At the ML-DFT-r2SCAN level, AlScBe₂S₅ (space group Cmc2₁) (at 300 K) shows a heat-carrier mean free path (median) of 73 nm. According to ML-DFT-r2SCAN, BaCu2F7 (space group C2/c) (at 300 K) has a heat-carrier mean free path (median) of 14.7 nm. At the ML-DFT-r2SCAN level, BeCdS2 (space group Cm) (at 300 K) shows a heat-carrier mean free path (median) of 136 nm. At the ML-DFT-r2SCAN level, neodymium hydroxysulfate (space group P2₁/c) (at 300 K) shows a heat-carrier mean free path (median) of 17.5 nm. At the ML-DFT-r2SCAN level, Pt₄ZrHf₂Sb₄ (space group I4̄2m) (at 300 K) shows a heat-carrier mean free path (median) of 95 nm. At the ML-r2SCAN+U level, MnPtTeO6 (space group C2/c) (at 300 K) shows a heat-carrier mean free path (median) of 47 nm. According to ML-DFT-r2SCAN, Rb8SnP4 (space group Fd-3m) (at 300 K) has a heat-carrier mean free path (median) of 27.5 nm. At the ML-r2SCAN+U level, CaTeSi₂O₆ (space group C2/c) (at 300 K) shows a heat-carrier mean free path (median) of 23.5 nm. At the ML-DFT-r2SCAN level, Ba₃Si₆O₉N₄ (space group P3) (at 300 K) shows a heat-carrier mean free path (median) of 41 nm. At the ML-DFT-r2SCAN level, Ge₂Si (space group R3̄c) (at 300 K) shows a heat-carrier mean free path (median) of 489 nm. At the ML-DFT-r2SCAN level, Sr6HfO8 (space group Fm-3m) (at 300 K) shows a heat-carrier mean free path (median) of 49 nm. At the ML-r2SCAN+rVV10 level, NbSe₄ (space group C2/c) (at 300 K) shows a heat-carrier mean free path (median) of 35.7 nm.